These calculated values have been blurred a little, so none is exact.

In the case of Zr migration by the vacancy mechanism in Ti (P63/mmc, hcp, on Ti's site, paired with a vacancy of Ti), the binding energy between a solute atom and a vacancy (positive if favourable) from approximate r²SCAN is about 0.18 eV.
In approximate r²SCAN, the binding energy between a solute atom and a vacancy (positive if favourable) associated with Ga migration by the vacancy mechanism in Mo (Im-3m, bcc, on Mo's site, paired with a vacancy of Mo) is 0.29 eV.
Within the approximate r²SCAN approximation, the binding energy between a solute atom and a vacancy (positive if favourable) for Al migration by the vacancy mechanism in Ir (Fm-3m, fcc, on Ir's site, paired with a vacancy of Ir) takes the value -0.05 eV.
What does approximate r²SCAN give for the binding energy between a solute atom and a vacancy (positive if favourable) of vacancy-mediated Nb diffusion on the Ir sublattice in fcc iridium? about -0.1 eV.
Approximate r²SCAN binding energy between a solute atom and a vacancy (positive if favourable) for Co migration by the vacancy mechanism in Pt (Fm-3m, fcc, on Pt's site, paired with a vacancy of Pt) (remark: In r2SCAN the guest polarises the host, so that the supercell has 24 Bohr magnetons at the lowest form, and 20 at the saddle; The program warned of saddle_point at the lowest form or on the highest hop, so an electronic state may not be the lowest): 0.01 eV.
At the approximate r²SCAN level, the binding energy between a solute atom and a vacancy (positive if favourable) for vacancy-mediated In diffusion on the Nb sublattice in bcc niobium is 0.35 eV.
